Estimated by a model fitted to DFT

The As_C-Mn_i complex in diamond was studied in ML-predicted HSE06 (remark: shallow levels aren't counted), where its transition level above valence band (+1/0) equals 3.54 eV.
Be at a site normally held by Ga immediately neighbouring B on the Ga sublattice in β-Ga2O3 [C2/m] was studied in ML-HSE06 (remark: shallow levels aren't counted), where its transition level above valence band (0/-1) equals 1.37 eV.
The nearest-neighbour pair of substitutional F on the O site and a single As atom replacing Mg in rock-salt MgO was studied in ML-estimated HSE06 (remark: shallow levels aren't counted), where its transition level above valence band (+4/+3) equals 1.49 eV.
Interstitial F and C at an interstitial site on neighbouring sites in hexagonal GaN was studied in estimated HSE06 (remark: shallow levels aren't counted), where its (+2/+1) level measured from the valence band maximum equals 0.21 eV.
Within ML-estimated HSE06, the first-neighbour pair formed by C at a site normally held by As and an extra Fe atom between lattice sites in zinc-blende GaAs [F-43m] (remark: shallow levels aren't counted) is found to have a transition level above valence band (0/-1) of 1.14 eV.
Within ML-estimated HSE06, Ga occupying one Si site with Mg on the Ge sublattice as its nearest neighbour in SiGe, ordered as zinc blende (the real alloy is random) (remark: shallow levels aren't counted) is found to have a 0/-1 level relative to the VBM of 0.14 eV.
Substitutional Si on the Al site directly beside Si substituting for O in θ-Al2O3 was studied in ML-HSE06 (remark: shallow levels aren't counted), where its energy of the 0/-1 transition above the valence band top equals 4.41 eV.
P on O's site next to interstitial Ni in monoclinic HfO2 was studied in ML-predicted HSE06 (remark: shallow levels aren't counted), where its ε(+1/0) above the valence band maximum equals 2.67 eV.
Within surrogate HSE06, a single Zr atom replacing Si as a nearest neighbour of As occupying one O site in α-quartz SiO2 [P3221] (remark: shallow levels aren't counted) is found to have an energy of the +1/0 transition above the valence band top of 3.15 eV.
The nearest-neighbour pair of Ti substituting for Zr and one Se atom in place of a host O atom in monoclinic ZrO2 was studied in surrogate HSE06 (remark: shallow levels aren't counted), where its position of the 0/-1 level above the VBM equals 3.78 eV.
Within ML-HSE06, a nearest-neighbor pair of zirconium in place of one tin atom and gallium substituting for tin in tetragonal rutile SnO2 (remark: shallow levels aren't counted) is found to have a +1/0 level relative to the VBM of 0.37 eV.
Within ML-estimated HSE06, the Sc-on-Sn substitution immediately neighbouring the Ga_Sn substitutional defect in tetragonal SnO (remark: shallow levels aren't counted) is found to have a (+1/0) level measured from the valence band maximum of 0.01 eV.